Rough figures, taken from calculations and perturbed at random

[approximate HSE06] Hf0.5Zr0.5O2 in hafnia's polar orthorhombic form, with Hf and Zr in alternate (001) planes, first-neighbour pair formed by the Hf monovacancy and the H_i defect (remark: v_Hf–H_i(-5) may not be converged; v_Hf can rearrange into a lower defect): binding energy with the Fermi level at the conduction band's bottom = 0.15 eV
[approximate HSE06] hafnon, HfSiO4, interstitial H atom and P at a site normally held by Si on neighbouring sites (remark: some electrons of P_Si–H_i(-4) may be the host's own; the host may rearrange around P_Si–H_i(-6); some electrons of P_Si–H_i(-6) may be the host's own; P_Si–H_i(-6) may not be converged): distance of the -4/-6 level below the conduction band = 0.53 eV
[approximate HSE06] rhombohedral LaAlO3 (R-3c), magnesium in place of one aluminum atom next to a vacant aluminum site (remark: the host may rearrange around Mg_Al–v_Al(+2); the host may rearrange around Mg_Al–v_Al(0)): +2/0 charge-state transition energy above the VBM = 0.18 eV
[approximate HSE06] 4H-SiC, As on Si's site next to S on C's site: (+2/+1) level measured from the valence band maximum = 1.25 eV
[approximate HSE06] GaAs (F-43m), B in interstitial configuration with charge -1, zinc-blende: migration energy (in all three dimensions) = 0.39 eV
[approximate HSE06] hexagonal La2O3, Hf_La-V_La pair (remark: Hf_La–v_La(-4) may not be converged): binding energy (Fermi level at the conduction band's bottom) = 0.38 eV
[approximate HSE06] diamond cubic Si (Fd-3m), interstitial Si: transition level for 0/-1 relative to the VBM = 0.95 eV
[approximate HSE06] monoclinic ZrO2, F on the O sublattice directly beside one F atom in place of a host O atom (remark: at or just beyond a band edge in HSE06): 0/-1 charge-state transition energy above the VBM = 5.46 eV
[approximate HSE06] diamond-cubic Ge (Fd-3m), In_Ge-F_i pair: pair binding energy for a Fermi level at mid-gap = 0.12 eV
[approximate HSE06] sphalerite-type CdTe, nearest-neighbour pair of P occupying one Te site and the P_Te substitutional defect (remark: a lower state of P_Te–P_Te(+1) may be missing): E(+2/+1) − E_VBM = 0.42 eV
[approximate r2SCAN] fcc Ni, Zn(Ni) diffusing via V(Ni): long-range migration barrier (in all three dimensions) = 1.58 eV
[approximate HSE06] monoclinic HfO2, one C atom in place of a host O atom with substitutional F on the O site as its nearest neighbour (remark: C_O–F_O(+5) may not be converged): binding energy of the complex formed via C_O(+4) + F_O(+1) → C_O–F_O(+5) = -0.88 eV
[approximate HSE06] anatase (TiO2), Y occupying one Ti site adjacent to Y occupying one Ti site (remark: the host may rearrange around Y_Ti–Y_Ti(+2); the host may rearrange around Y_Ti(+1)): complex binding energy for total charge +2 = 0.32 eV
[approximate HSE06] diamond, Si_C-V_C pair: transition level above valence band (0/-1) = 1.59 eV
[approximate HSE06] crystalline InGaZnO4, with Ga and Zn ordered in rows, Si occupying one Ga site immediately neighbouring the O_i defect: binding energy (positive if they attract) (Fermi level at the conduction band's bottom) = 1.55 eV
[approximate HSE06] alpha-quartz SiO2 (P3221), aluminum in place of one silicon atom paired with substitutional carbon on the silicon sublattice: transition level for 0/-1 relative to the VBM = 1.78 eV
[approximate HSE06] zinc-blende ZnSe, Li at a site normally held by Zn with an extra H atom between lattice sites as its nearest neighbour: transition level below conduction band (0/-2) = 0.03 eV
[approximate HSE06] zinc-blende InP, nearest-neighbor pair of zinc at an indium site and zinc substituting for indium: binding energy of the -2 complex = 0.54 eV
[approximate r2SCAN] SnO2, Pd_i [+2], rutile: migration enthalpy (along [0 0 1]) = 0.73 eV
[approximate HSE06] 2H-MoS2, F_S-W_Mo pair: fixed-charge binding energy for F_S(-1) + W_Mo(0) → F_S–W_Mo(-1) = 0.07 eV
[approximate HSE06] cubic Sc2O3, Al at a site normally held by Sc in the first coordination shell of Mg on the Sc sublattice (remark: the host may rearrange around Al_Sc–Mg_Sc(+2); the host may rearrange around Mg_Sc(+1)): pair binding energy (Al_Sc(+1) + Mg_Sc(+1) → Al_Sc–Mg_Sc(+2)) = 0.67 eV
[approximate HSE06] wurtzite ZnO, Sn substituting for Zn directly beside Al at a site normally held by Zn: binding energy with the Fermi level at the valence band's top = -0.82 eV
[approximate HSE06] Al2O3, interstitial Co [+1], corundum, unpaired electrons: 2: long-range migration barrier (within the (0 0 1) plane) = 3.08 eV
[approximate r2SCAN] SnO, diffusing Sb interstitials in the -1 charge state, tetragonal: activation energy for migration (within the (0 0 1) plane) = 0.93 eV